Every entry in this file is a machine-learned estimate of what the listed functional would return, not a calculated or measured result. Some random noise has been added.

ML-predicted HSE puts the binding energy (positive if they attract) (between neutral defects) for a pair made of B at an interstitial site and an As-on-O substitution in hexagonal La2O3 at 4.73 eV.
The ML-predicted HSE data give the binding energy E<sub>b</sub> for neutral pair from neutral constituents (positive means attraction) for the Ta-Ru pair (Ta<sub>Ti</sub>–Ru<sub>i</sub>) in rutile O<sub>2</sub>Ti as 0.04 eV.
With exchange and correlation described by ML-predicted HSE, the binding energy (positive if they attract) (between neutral defects) for Cl on O's site next to interstitial Ti in rutile SnO2 (P42/mnm) is about -0.4 eV.
Note that the ML-predicted HSE binding energy (neutral pair from neutral constituents, energy cost of separating the pair) for the platinum interstitial paired with carbon on the germanium site (Pt_i–C_Ge) in rutile GeO2 (P42/mnm, no. 136) is 3.94 eV.
The ML-predicted HSE E$_{bind}$ for neutral defects (energy released on pairing) for a Co–Al defect pair (Co$_{i}$–Al$_{Ga}$) in zinc-blende gallium phosphide (F$\bar{4}$3m) is 0.5 eV.
For a system consisting of Hf on the Mo sublattice and Si on the S sublattice in adjacent positions in the single-layer MoS2 lattice (remark: all defects neutral), the ML-predicted HSE pair binding energy is 0.7 eV.
The ML-predicted HSE functional places the complex binding energy (neutral pair from neutral constituents, energy released on pairing) for the lithium-strontium pair (Liᵢ–Sr_Si) in 4H-carborundum at 2.5 eV.
The ML-predicted HSE functional places the association energy for neutral defects (> 0 is attractive) for the Al-Ge pair (Al_W–Ge_W) in 2H-tungsten disulphide at 0.5 eV.
The ML-predicted HSE functional places the E_b (energy cost of separating the pair) for neutral defects for tantalum at an interstitial site paired with oxygen-site bismuth in C-type yttria at about 3.7 eV.
The predicted binding energy (positive if they attract) (between neutral defects) for the (Co$_{i}$–Zn$_{Ti}$) defect complex in anatase (TiO$_{2}$), using ML-predicted HSE, is 4.2 eV.
Estimated Eb (> 0 is attractive) for neutral defects for Ta on the B site neighboring Pd on the B site in zinc-blende BN (ML-predicted HSE): 1.5 eV.
Checked the ML-predicted HSE binding energy E_b for neutral defects (positive = bound) for the oxygen–silver complex (O(i)–Ag(Hf)) in hafnon (hafnium orthosilicate) and got about 0.9 eV.
Evaluating the pair binding energy (energy of the isolated neutral defects minus that of the neutral pair) for an added Cu atom on top of the layer and the P-on-Mo substitution in adjacent positions in the single-layer MoSe2 lattice with ML-predicted HSE gives 3.2 eV.
